Machine-learning estimates, not calculations

According to ML-r2SCAN+rVV10, the titanium hydride (101)/platinum tetrafluoride (010) interface (remark: this method failed a lab check: work of separation) has an interfacial work of separation of 4.4 J/m2. According to ML-r2SCAN+rVV10, a film of sodium(110) on lanthanum oxyorthosilicate ($\bar{1}$01) (remark: this method failed a lab check: a work of adhesion's change between two substrates) has an interfacial work of separation of 0.5 J/m2. According to ML-r2SCAN+rVV10, the Na$_3$OCl(110)/aluminum phosphide (110) interface has an interfacial work of separation of 0.5 J/m2. At the ML-r2SCAN+rVV10 level, the Ni$_5$Ge$_3$(110)/LiPd(0001) interface shows an interfacial work of separation of 2.6 J/m2. According to ML-r2SCAN+rVV10, the dititanium nitride (111)/calcium(111) interface has an interfacial work of separation of 1.9 J/m2. According to ML-r2SCAN+rVV10, the lithium hydroxide (001)/Pb$_2$OClF(010) interface has an interfacial work of separation of 0.2 J/m2. According to ML-r2SCAN+rVV10, the Ni$_3$Sn$_4$(100)/praseodymium hexaboride (111) interface has an interfacial work of separation of 2.1 J/m2. At the ML-r2SCAN+rVV10 level, the vanadium(110)/silver gallium selenide (101) interface (remark: this method failed a lab check: work of separation) shows an interfacial work of separation of 2.5 J/m2. At the ML-r2SCAN+rVV10 level, a film of ruthenium(0001) on dititanium nitride (111) (remark: this method has passed no lab check, and failed one on pairs that react) shows an interfacial work of separation of 4 J/m2. At the ML-r2SCAN+rVV10 level, the Ti$_3$Se$_4$(11$\bar{2}$0)/tetragonal molybdenum dioxide (100) interface shows an interfacial work of separation of 0.8 J/m2. At the ML-r2SCAN+rVV10 level, a film of scandium(0001) on rhodium silicide (001) (remark: this method has passed no lab check, and failed one on pairs that react) shows an interfacial work of separation of 3.8 J/m2. At the ML-r2SCAN+rVV10 level, the BaAgSb(0001)/thallium indium ditelluride (100) interface shows an interfacial work of separation of 0.5 J/m2.